Estimates, from a fitted model

Table. ML-estimated direct gap [eV].
Mn(SiP)3: 1.2
Ba2ReO4: 1.2
Co(GeAs)3: 0.58
Si8SnSe12S2: 2.6
Cs2AgBiBr1.1I4.9: 2.1
Ba0.06Sr0.94TiO3: 3.7
GeS0.25Se0.75: 1.3
Ge0.6Sn0.4S: 1.4
cubic SN2 (Fm-3m): 4.5
NaLiYBrCl4: 6.2
trigonal In1.47Nb0.25As0.26S3 (P-3m1): 2.3
NaCoSnS4: 1.8
Sn0.74In0.26S: 1.5
Ge0.51Sn0.49Se: 1.0
Cd11Re4O24: 2.2
Lu5BiWSeS10: 1.8